Estimated by a model fitted to DFT

According to ML-estimated HSE06, a Ga–Ta defect pair (Ga_W–Ta_W) in tungstenite (WS2) (space group P6_3/mmc, hexagonal) has an association energy (energy cost of separating the pair) for Fermi energy at the valence band edge of 0.13 eV.

According to ML-predicted HSE06, interstitial Mn next to interstitial O in monoclinic HfO2 (space group P21/c) (remark: shallow levels aren't counted) has an ε(3+/2+) − E_v of 1.59 eV.